# A fitted model's guesses for possibly hypothetical materials (not first-principles results)

ML-r²SCAN gives the (110) surface of Ga2Ti2O7 (Fdd2) a filled surface-state position with respect to the VB maximum of 0.219 eV.
ML-r2SCAN+rVV10 predicts that the (110) facet of Cs3P (Fm-3m, no. 225) has a filled surface-state position with respect to the VB maximum of 0.140 eV.
ML-r2SCAN+U gives the (101) facet of CsMg2Cr2F11 (I4/mmm, no. 139) a filled surface-state position with respect to the VB maximum of 0.55 eV.
ML-r²SCAN gives the (110) facet of Mg2IrH5 (I4mm, no. 107) a filled surface-state position with respect to the VB maximum of 0.152 eV.
ML-r2SCAN+rVV10 predicts that the (101) facet of SiSe2 (silicon diselenide) (I-42d, no. 122) has a filled surface-state position with respect to the VB maximum of 0.59 eV.
ML-r²SCAN gives the (210) surface of Na2ZnBr4 (Pnma) a filled surface-state position with respect to the VB maximum of 0.511 eV.
ML-r²SCAN gives the (110) facet of La2Si2O7 (lanthanum disilicate) (C2/m, no. 12) a filled surface-state position with respect to the VB maximum of 0.356 eV.
ML-r²SCAN predicts that the (2-1-16) facet of MgPdSeO6 (P-31c, no. 163) has a filled surface-state position with respect to the VB maximum of 0.77 eV.
ML-r²SCAN gives the (001) surface of MgMoO4 (P2/c) a filled surface-state position with respect to the VB maximum of 0.187 eV.
ML-r2SCAN+rVV10 predicts that the (102) facet of Sr3BAsS7 (Pnma, no. 62) has a filled surface-state position with respect to the VB maximum of 0.76 eV.
ML-r2SCAN+U predicts that the (100) surface of K2TeNi(NO2)6 (Fm-3) has a filled surface-state position with respect to the VB maximum of 0.259 eV.
ML-r²SCAN predicts that the (001) facet of CsSrB8O12 (P1, no. 1) has a filled surface-state position with respect to the VB maximum of 0.196 eV.
ML-r²SCAN predicts that the (0001) facet of Sr3ZnRu2O9 (P63/mmc, no. 194) has a filled surface-state position with respect to the VB maximum of 0.386 eV.
ML-r²SCAN predicts that the (100) facet of CaO2 (calcium peroxide) (Pa-3, no. 205) has a filled surface-state position with respect to the VB maximum of 0.317 eV.
ML-r²SCAN predicts that the (011) surface of Ca2GeO4 (P21/c) has a filled surface-state position with respect to the VB maximum of 0.75 eV.
ML-r²SCAN gives the (100) facet of Y6BO6N3 (Cmcm, no. 63) a filled surface-state position with respect to the VB maximum of 0.286 eV.
ML-r²SCAN gives the (011) facet of SiC (silicon carbide) (P21/c, no. 14) a filled surface-state position with respect to the VB maximum of 0.69 eV.
ML-r2SCAN+rVV10 predicts that the (110) facet of Cs2NaAlP2 (Ibam, no. 72) has a filled surface-state position with respect to the VB maximum of 0.119 eV.
ML-r²SCAN gives the (001) facet of Gd2Ge4O11 (C2/c, no. 15) a filled surface-state position with respect to the VB maximum of 0.396 eV.
ML-r²SCAN gives the (001) surface of BaHfSi2O7 (C2) a filled surface-state position with respect to the VB maximum of 1.85 eV.
ML-r²SCAN gives the (210) surface of MgRh2O4 (P4122) a filled surface-state position with respect to the VB maximum of 0.341 eV.
ML-r²SCAN gives the (0001) facet of SrP2O6 (strontium metaphosphate) (P-31m, no. 162) a filled surface-state position with respect to the VB maximum of 0.293 eV.
ML-r2SCAN+U gives the (10-1) facet of Mn2VSbO6 (P21/c, no. 14) a filled surface-state position with respect to the VB maximum of 0.247 eV.
ML-r²SCAN predicts that the (11-3) facet of CuAsPH4O4 (P21/c, no. 14) has a filled surface-state position with respect to the VB maximum of 0.170 eV.
ML-r2SCAN+rVV10 predicts that the (001) surface of Sr3AsP (Pnma) has a filled surface-state position with respect to the VB maximum of 0.177 eV.
ML-r²SCAN predicts that the (010) surface of RaSrWO5 (Pnma) has a filled surface-state position with respect to the VB maximum of 0.233 eV.
ML-r²SCAN predicts that the (110) facet of CsCaF3 (cesium calcium fluoride) (Pm-3m, no. 221) has a filled surface-state position with respect to the VB maximum of 0.74 eV.
ML-r²SCAN gives the (101) facet of Sr5Na2O8 (I4/mmm, no. 139) a filled surface-state position with respect to the VB maximum of 0.281 eV.
ML-r²SCAN predicts that the (010) facet of CaGe(AsO4)2 (C2/m, no. 12) has a filled surface-state position with respect to the VB maximum of 0.298 eV.
ML-r2SCAN+rVV10 gives the (100) facet of Ba9Y4Sn3Te4S17 (P1, no. 1) a filled surface-state position with respect to the VB maximum of 0.230 eV.
ML-r²SCAN predicts that the (100) facet of LiGe2N3 (Cmc21, no. 36) has a filled surface-state position with respect to the VB maximum of 0.212 eV.
ML-r2SCAN+rVV10 predicts that the (001) facet of Zn2TeSe (I-42d, no. 122) has a filled surface-state position with respect to the VB maximum of 0.314 eV.